Zr10Al6Ru in P-31m | ML-r2SCAN | ω_p: 2.50 eV
Y2Mn3Ge5 in Ibam | ML-r2SCAN | ω_p: 2.01 eV
LaMgAgIn in F-43m | ML-r2SCAN | ω_p: 4.75 eV
FeTi2S4 in C2/m | ML-r²SCAN, from the Fermi surface | average Drude plasma frequency: 2.01 eV
Mg2Ga11BiBPd14 in R-3m | ML-r2SCAN | ω_p: 4.68 eV
Eu2Au2Sn5 in P2_1/m | ML-r2SCAN | ω_p: 2.83 eV
Fe8Pd6Ru4Au15 in C2/m | ML-r2SCAN | ω_p: 3.86 eV
Sr2IrHfO6 in P21/c | ML-r2SCAN | ω_p: 1.56 eV
NaMn8P5 in Pmmn | ML-r2SCAN | ω_p: 1.36 eV
Ca3UCu3SnRh in P-62m | ML-r2SCAN | ω_p: 2.30 eV
La2RhIn in P4/mmm | ML-r2SCAN | ω_p: 4.03 eV
Sr3Ca2Ti5Al5Fe5 in P6_3mc | ML-r2SCAN | ω_p: 1.60 eV
La5InCo4Sn2 in Fddd | ML-r2SCAN | ω_p: 1.52 eV
Zr3TiSb4 in R3 | ML-r2SCAN | ω_p: 3.21 eV
Ca3ZrTa2N6 in C2/m | ML-r2SCAN | ω_p: 4.60 eV
Sr2CeS3 in I4/mmm | ML-r²SCAN+rVV10 | ω_p: 2.22 eV
Hf6ZnGa in P63/mmc | ML-r2SCAN | ω_p: 2.95 eV
Sc8CoCu2 in C2/m | ML-r2SCAN | ω_p: 1.49 eV
Pd6InSi in P4/mmm | ML-r2SCAN | ω_p: 4.25 eV
Sc2HfSe4 in P2_1/m | ML-r²SCAN+rVV10 | ω_p: 2.24 eV
Th5SbTe4 in I4/m | ML-r²SCAN+rVV10 | ω_p: 4.62 eV
Ba4RhGa in C2/c | ML-r2SCAN | ω_p: 1.63 eV
Sc4NiRu2 in R-3m | ML-r2SCAN | ω_p: 3.35 eV
YCr2As3 in P6_3/mcm | ML-r²SCAN+rVV10 | ω_p: 2.23 eV